The Al_Te defect in CoCu₂SiTe₄ in I-42m was studied in ML-r2SCAN with HSE06 band edges (remark: further charges may be stable), where its (0/1-) thermodynamic transition level above the valence band edge equals 0.44 eV.
Within ML-r2SCAN+rVV10 with HSE06 band edges, the V_Rh defect in RhS₃Sm in Pnma (remark: further charges may be stable; 4f levels left out) is found to have a (0/1-) thermodynamic transition level above the valence band edge of 0.54 eV.